# ML estimates for known or invented materials (not simulated directly)

cubic Fr2NaVCl6 (Fm-3m) by ML-r2SCAN+U => electron effective mass 12 m_e